Crystal & Symmetry & Case & Functional & Remark & Result \\
\hline
amorphous La65Cu35 oxide & - & - & ML-r2SCAN+rVV10 & a learned potential made the glass & mass density ρ$_m$ 6.16 g cm⁻³ \\
strontium gold beryllium silicide SrAuBe$_2$Si & I4mm & - & ML-r2SCAN meta-GGA & - & intraband plasma frequency 4.92 eV \\
YSbO$_4$ & Pbcn & - & ML-r2SCAN+rVV10 & - & formation energy from the elements -2.67 eV per atom \\
nickel tungsten oxide NiWO$_4$ & P2$_1$/c & - & ML-r2SCAN+U & - & modulus of rigidity 98 GPa \\
glassy (Si$_{0.57}$Ti$_{0.43}$)O$_2$ & - & - & ML-r2SCAN meta-GGA & a learned potential made the glass & form. energy -2.94 eV per atom \\
Fm-3m CaS (100)/Pnnm FeP$_2$ (101) heterojunction & - & - & ML-r2SCAN+rVV10 with HSE06 band edges & - & E$_v$(CaS) - E$_v$(FeP$_2$) -1.10 eV \\
bilayer Mn(OH)$_2$ & - & - & ML-r2SCAN+rVV10 & this method failed a lab check & separation energy per unit area 0.568 J/m² \\
rubidium aluminum sulfide RbAlS$_2$ & Pna2$_1$ & (010) surface & ML-r2SCAN meta-GGA & - & ionization potential 4.83 eV \\